Please note that all values here are machine-learned estimates of the indicated method's results, not actual calculations or measurements. Some random noise has been added.

The surrogate r2SCAN result for the film-substrate work of separation (including relaxation, with the impurity remaining on the surface where it is more stable) of Ir(001) in contact with ZrO2(-111) (baddeleyite structure) across an interface containing 2/3 ML of O (remark: not checked against measurements) is 0.61 J/m².
For the interface segregation energy (lowest-energy interface site minus semiconductor bulk site) for a single Zn atom replacing Si at the interface that SiGe3(001) forms with amorphous Ta0.8Zr0.2O2.4 (remark: an idealized interface; a learned potential made the glass), the surrogate r2SCAN value is -0.2 eV.
The surrogate HSE06 result for the total binding energy of a vacant site bordered by two Be and one C in substitutional positions in germanium (remark: all defects neutral) is about 1.63 eV.
Estimated pair stabilization energy (energy saved by combining two neutral defects into a neutral complex) for one H atom in place of a host O atom as a nearest neighbour of substitutional Ta on the Sn site in litharge-type SnO (surrogate HSE06): 0.2 eV.
What does surrogate r2SCAN give for the work of separation (relaxed, with the impurity staying on whichever surface gives the lower energy) of an overlayer of RuAl(110) on W-ended WC(0001) (tungsten carbide structure) with an amount of B equivalent to 0.38 ML at the buried interface (remark: not checked against measurements)? 5.2 J/m².
Based on surrogate HSE06, the neutral-state binding energy for the nearest-neighbour configuration of Y occupying one Be site and the Li-on-Be substitution in wurtzite BeO is estimated at 6.6 eV.
Going by surrogate r2SCAN, the work of separation (relaxed separated slabs minus the joined interface, per unit area, with the impurity on its preferred side) for the interface between Cu(111) and Si-ended La2SiO5(010) (X1 oxyorthosilicate structure) containing 0.41 ML of S (remark: not checked against measurements) should be 0.1 J/m².
Note that the surrogate r2SCAN impurity-modified work of separation for In(101)/TaN(110) (rock salt structure) with 7.3 C atoms per square nanometre between film and substrate (remark: not checked against measurements) is 1.8 J/m2.
In the case of Cr at an interstitial site at the boundary between Si(001) and a film of amorphous Al2Ti2O7 (remark: an idealized interface; a learned potential made the glass), the interfacial segregation energy from surrogate r2SCAN is about -0.17 eV.
We consider Ba occupying one Ga site in the first coordination shell of the Si_Ga substitutional defect in Ga2O3, for which the surrogate HSE06 pair dissociation energy (energy needed to split the neutral pair into isolated neutral defects) is about 2.91 eV.
The interstitial trapping energy obtained with surrogate HSE06 for a single C interstitial attached to a single As4V defect in Si (Fd-3m) (remark: all defects neutral) is 0.0 eV.
In this work, the binding energy of the added interstitial for the Nb_i defect bound to the In2V complex in Ge (Fd-3m) (remark: all defects neutral) at the surrogate HSE06 level is about 1.8 eV.
The predicted neutral-state binding energy for the N-on-Se substitution adjacent to the vanadium interstitial in bulk 2H-WSe2, using surrogate HSE06, is 2.61 eV.
The dopant segregation energy (best interface site relative to the semiconductor interior, negative if the interface is preferred) for one Sc atom in an interstitial position placed at the GdSi2 (ThSi2 type)-on-Ge(111) interface (remark: an idealized interface), according to surrogate r2SCAN, is -2.0 eV.
Note that the surrogate HSE06 binding energy (cost of moving the two defects far apart, all species neutral) for the first-neighbour pair formed by a single Be atom replacing Mo and a single F interstitial in bulk 2H-MoS2 is 1.03 eV.
System: Bi occupying one O site and Mn at an interstitial site in adjacent positions in the SnO lattice (remark: all defects neutral); functional: surrogate HSE06; pairwise binding energy: about 0.27 eV.
Here the separation energy per unit area (after relaxation, impurity kept on the side that minimizes the energy) for the Au(111)/BaO-ended cubic perovskite-type BaZrO3(001) stack with 0.38 ML of Al between the layers (remark: this method failed a lab check: a work of adhesion's change between two substrates) is given by surrogate r2SCAN+rVV10 as about 1.9 J/m².
Note on interstitial Nb placed at the ZrGe-on-Si(111) interface (remark: an idealized interface): bulk-to-interface segregation energy with surrogate r2SCAN is -1.57 eV.
